Approximate values from a learned model for known or invented materials (not first-principles results)

We ran ML-DFT-r2SCAN on Nd4Ti3O12 in Cc and found that its static relative permittivity is 48.5.

When Y2TiVO6 in #12 is calculated with ML-r²SCAN+U and HSE06, the static relative permittivity is 23.3.

When Ba3Y2Pa8O26 in #31 is calculated with ML-DFT-HSE06, the static relative permittivity is 24.7.

We ran ML-DFT-r2SCAN on Rb3IrO5 in #63 and found that its static relative permittivity is 9.0.